Al0.625Ga0.375P/AlAs0.3125P0.6875 on GaP(001) was studied in ML-HSE06 + SOC (remark: this method failed a lab check), where its E_c(second layer) - E_c(first layer) equals -0.22 eV.
Within ML-HSE06 + SOC, GaAsSb (Sb content 56.25%)/InGaAs (In content 25%), coherently strained to (001)-oriented GaAs (remark: this method failed a lab check) is found to have an E_c(second layer) - E_c(first layer) of -0.44 eV.
CdSe/Al0.125Ga0.875As0.1875Sb0.8125, coherently strained to (001)-oriented GaSb was studied in ML-HSE06 + SOC (remark: this method failed a lab check), where its E_c(second layer) - E_c(first layer) equals 0.55 eV.
InAlN (In content 18.75%)/In0.125Al0.25Ga0.625N, coherently strained to (0001)-oriented AlN was studied in ML-HSE06 + SOC (remark: this method failed a lab check), where its E_c(second layer) - E_c(first layer) equals -0.37 eV.
Within ML-HSE06 + SOC, In0.25Ga0.75As/InP on GaP0.75Sb0.25(001) (remark: this method failed a lab check) is found to have an E_c(second layer) - E_c(first layer) of 0.08 eV.
Within ML-HSE06 + SOC, InGaAs (In content 87.5%)/In0.4375Ga0.5625As0.5625P0.4375, coherently strained to (001)-oriented InP (remark: this method failed a lab check) is found to have an E_c(second layer) - E_c(first layer) of 0.39 eV.
Within ML-HSE06 + SOC, ZnCdSe (Zn content 68.75%)/AlGaAs (Al content 68.75%), coherently strained to (001)-oriented GaAs (remark: this method failed a lab check) is found to have an E_c(second layer) - E_c(first layer) of 0.58 eV.
Within ML-HSE06 + SOC, MgZnO (Mg content 18.75%)/CdZnO (Cd content 18.75%), coherently strained to (0001)-oriented ZnO (remark: this method failed a lab check) is found to have an E_c(second layer) - E_c(first layer) of -0.70 eV.
Within ML-HSE06 + SOC, GaAs/In0.875Ga0.125As0.3125P0.6875, coherently strained to (001)-oriented InP (remark: this method failed a lab check) is found to have an E_c(second layer) - E_c(first layer) of -0.05 eV.
Within ML-HSE06 + SOC, In0.3125Al0.5625Ga0.125P/In0.3125Ga0.6875As0.125P0.8125Sb0.0625, coherently strained to (110)-oriented GaAs (remark: this method failed a lab check) is found to have an E_c(second layer) - E_c(first layer) of 0.01 eV.
Within ML-HSE06 + SOC, Al0.25Ga0.75As0.875Sb0.125/InAs0.5P0.5 on InP(110) (remark: this method failed a lab check) is found to have an E_c(second layer) - E_c(first layer) of -0.18 eV.
InAlP (In content 68.75%)/In0.125Al0.5625Ga0.3125As0.375Sb0.625, coherently strained to (110)-oriented In0.75Ga0.25P was studied in ML-HSE06 + SOC (remark: this method failed a lab check), where its E_c(second layer) - E_c(first layer) equals 0.03 eV.
Within ML-HSE06 + SOC, AlAsSb (Sb content 25%)/Ge, coherently strained to (001)-oriented Si0.71875Ge0.28125 (remark: this method failed a lab check) is found to have an E_c(second layer) - E_c(first layer) of 0.31 eV.
In0.375Ga0.625As0.8125P0.1875/In0.125Al0.6875Ga0.1875As0.875P0.125 on InP(001) was studied in ML-HSE06 + SOC (remark: this method failed a lab check), where its E_c(second layer) - E_c(first layer) equals 0.61 eV.
Within ML-HSE06 + SOC, InGaAs (In content 56.25%)/AlGaAs (Al content 87.5%), coherently strained to (001)-oriented AlAs0.9375P0.0625 (remark: this method failed a lab check) is found to have an E_c(second layer) - E_c(first layer) of 0.60 eV.
Within ML-HSE06 + SOC, HgCdS (Hg content 6.25%)/In0.25Al0.75As0.1875Sb0.8125, coherently strained to (001)-oriented InP (remark: this method failed a lab check) is found to have an E_c(second layer) - E_c(first layer) of 0.99 eV.